Estimated by a model fitted to DFT

- hexagonal Ti(10-11)/B2 TbMg(100): ML-r2SCAN+rVV10 work of interfacial separation 2.8 J m-2
- Fd-3m Ge(111) on F-43m AlAs(111)B: ML-r2SCAN+rVV10 work of interfacial separation 1.6 J m-2